two-layer NbOsTe₄ was studied in ML-r²SCAN+rVV10 (remark: this method failed a lab check), where its interfacial work of separation equals 0.374 J/m².

Within ML-r²SCAN+rVV10, two-layer InOI (remark: this method failed a lab check) is found to have an interfacial work of separation of 0.227 J/m².

bilayer NaIN2 was studied in ML-r²SCAN+rVV10 (remark: this method failed a lab check), where its interfacial work of separation equals 0.242 J/m².

two-layer NbTe₂ was studied in ML-r²SCAN+rVV10 (remark: this method failed a lab check), where its interfacial work of separation equals 0.452 J/m².